Q: What does ML-HSE give for PbBi14CrAs8S12 (P4/mbm)?
A: The predicted electronic band gap is 0.00 eV.

Task: estimate the ML-r²SCAN result for a crystalline Nb3MoC4 gate on Al2O3 (remark: a learned potential made the glass; this method failed a lab check).
Answer: effective gate work function φm,eff 4.10 eV

Q: What does ML-r²SCAN give for neutral Va_B in B2CaO6Pd (R-3, rhombohedral) (B-rich chemical potentials)?
A: The ΔEf is 9.08 eV.

Q: What does ML-r2SCAN+rVV10 give for Ba2CdBiP (P21/m)?
A: The effective hole mass is 0.258 mₑ.

Q: What does ML-r2SCAN+rVV10 give for 1L-MoSSe (S side down) contacted by NiTe2?
A: The rigid work of separation is 0.30 J/m².

Task: estimate the ML-r²SCAN result for the (100) AlNiSc2 surface (P2/m, monoclinic).
Answer: nitrogen adsorption energy calculated with the r²SCAN functional -2.44 eV

Task: estimate the ML-r²SCAN result for a neutral Hg vacancy in Sr2HgSn (Fm-3m) (Hg-rich).
Answer: ΔEf 0.84 eV

Task: estimate the ML-r2SCAN+rVV10 result for amorphous Si50B50 oxynitride with 24% N (remark: a learned potential made the glass).
Answer: formation energy -2.26 eV per atom

Task: estimate the ML-r2SCAN+rVV10 result for BL NbGe2Se3 (remark: this method failed a lab check).
Answer: work of adhesion (Wad) 0.349 J/m²

Q: What does ML-r2SCAN+rVV10 with HSE06 band edges give for Cl_Se in AgAlAs2Ba2Sb4Se14 (P-31c, trigonal) (at the chemical potential limit most favorable to the defect) (remark: further charges may be stable)?
A: The formation energy with the Fermi level at midgap is 0.69 eV.

Q: What does ML-r²SCAN give for Bi2F8Sr (C2/m, monoclinic)?
A: The electron effective mass m* is 1.23 mₑ.

Task: estimate the ML-r2SCAN+rVV10 result for a film of Cd(0001) on scheelite-structured HfGeO4(112) (remark: this method failed a lab check).
Answer: separation work 1.16 J/m²

Q: What does ML-r2SCAN with HSE06's shift give for glassy AlHfSiON (19.9 at.% Al, 18.3 at.% Hf, 3.3 at.% Si, 29.2 at.% O and 29.2 at.% N) (remark: a learned potential made the glass; this method failed a lab check)?
A: The predicted Tauc band gap is 3.79 eV.

Task: estimate the ML-r2SCAN with hybrid band edges result for Nb0.9Tb0.1O2.4 on top of 1L-WS2 (remark: a learned potential made the glass; this method failed a lab check; 4f levels left out).
Answer: conduction-edge offset (insulator relative to the semiconductor) 0.08 eV

Task: estimate the ML-r2SCAN+rVV10 with HSE06 band edges result for the HgCdTe2(100) (P-4m2) [zincblende (110)]/Si(110) (Fd-3m) heterointerface, fit 2.
Answer: VBO (film − the substrate) -0.28 eV

Q: What does ML-r²SCAN give for non-crystalline Fe-B-Ga (32 at.% B and 24 at.% Ga, balance Fe) (remark: a learned potential made the glass)?
A: The formation energy is 0.04 eV per atom.